Surrogate-model predictions

surrogate r²SCAN+rVV10 run on P6_3/mmc Sr(10-11)/I4/m Ti4O5(100) finished: work of separation per unit area = 1.47 J/m2
surrogate r²SCAN+rVV10 run on P6_3/mcm Hf5Si3(0001)/Fm-3m Rh(111) finished: work of separation per unit area = 5.11 J/m2